Within ML-RPBE, the (210) surface of NdPt4Zn in F-43m is found to have an adsorption energy of CH3 by RPBE of 0.6 eV. HfSe2 (0001) contacted by Pt (111) was studied in ML-r2SCAN+rVV10 with HSE06 band edges (remark: this method failed a lab check), where its electron barrier equals 0.3 eV. Hf2 Pt1 S5 in Pm was studied in ML-r2SCAN+rVV10, where its shear modulus equals 25 GPa. Within ML-r2SCAN meta-GGA, amorphous Al65Ge21Si8P6 oxide (remark: a learned potential made the glass) is found to have a static dielectric constant of 8. Ba1 I6 Mg1 Na2 in P21 was studied in ML-r2SCAN meta-GGA, where its bulk modulus equals 16 GPa. Within ML-r2SCAN+rVV10 with HSE06 band edges, Pb (001) in contact with HfGeO4 (001) is found to have an electron barrier of 1.4 eV. K1 Lu1 S2 in R-3c was studied in ML-r2SCAN meta-GGA (remark: without LO-TO splitting), where its highest zone-center phonon frequency equals 285 cm⁻¹. Lu2 Ni4 P3 Si1 in P4mm was studied in ML-r2SCAN meta-GGA, where its predicted band gap equals 0.0 eV. Within ML-HSE06 hybrid DFT, N6 Np2 Re1 Si6 in P-3 is found to have a predicted band gap of 0.7 eV. monolayer MoSSe (S side down) contacted by TiN (100) was studied in ML-r2SCAN+rVV10 with HSE06 band edges (remark: this method failed a lab check), where its electron barrier equals 0.1 eV. Within ML-r2SCAN meta-GGA, K2 Mg2 Nb4 O13 in C2/m is found to have a shear modulus of 39 GPa. Al2 Mg1 S4 (20-25) in R-3m was studied in ML-r2SCAN+rVV10, where its ionization potential equals 5.9 eV. double-layer CuTe2Br was studied in ML-r2SCAN+rVV10 (remark: this method failed a lab check), where its work of separation equals 0.31 J/m². Ga2 Hf1 Mg1 O6 in P21/m was studied in ML-r2SCAN meta-GGA (remark: without LO-TO splitting), where its highest zone-center phonon frequency equals 783 cm⁻¹. Within ML-r2SCAN meta-GGA, Co3S3IO in R3c is found to have a bulk modulus of 64 GPa. Within ML-HSE06+SOC, In0.125Ga0.875As0.1875P0.8125/Al0.5625Ga0.4375P on Al0.5625Ga0.4375P(001) (remark: this method failed a lab check) is found to have a hole barrier from the first layer into the second of 0.6 eV.